compound  symmetry  system  method  remark  result
glassy Y0.44Ti0.3Ge0.15La0.11O1.725  -  -  ML-r²SCAN with HSE06's shift  a learned potential made the glass; this method failed a lab check  predicted Tauc band gap 4.6 eV
ScInS3  #36  substitutional vanadium on the Sc site, growth conditions giving the lowest defect formation energy  ML-r²SCAN+rVV10 with HSE06 band edges  further charges may be stable  formation energy with the Fermi level at midgap 0.5 eV